ML-r2SCAN meta-GGA gives Ca2PdAg3 in C2/m a ħω_p of 4.38 eV.